| Compound | Space group | Functional | Predicted band gap [eV] |
|---|---|---|---|
| LaMn$_4$P$_{12}$ | P$\bar{3}$m1, No. 164 | ML-DFT-r2SCAN | 0.00 |
| Al2WN4 | Pbam | ML-DFT-r2SCAN | 0.42 |
| Sr$_{12}$Ga$_3$AlTe$_2$O$_{24}$ | Amm2, No. 38 | ML-r2SCAN+rVV10 | 2.89 |
| YNiO$_2$(AsO$_4$) | P2$_1$/m, No. 11 | ML-DFT-r2SCAN | 0.77 |